{"formula": "CuCd2GaTe4", "sg": "I-42m", "case": "neutral Te vacancy, Te-rich", "xc": "ML-r2SCAN meta-GGA", "formation energy [eV]": 2.5}
{"formula": "Ca2PdGe2", "sg": "C2/m", "case": "neutral Ca vacancy, Ca-rich", "xc": "ML-r2SCAN meta-GGA", "formation energy [eV]": 3.0}
{"formula": "Sr3Zr2O7", "sg": "P2/c, monoclinic", "case": "neutral oxygen vacancy defect, O-rich limit", "xc": "ML-r2SCAN meta-GGA", "formation energy [eV]": 6.7}
{"formula": "Ag2MgGeSe4", "sg": "I-4, tetragonal", "case": "neutral selenium vacancy defect, Se-rich limit", "xc": "ML-r2SCAN+rVV10", "formation energy [eV]": 2.1}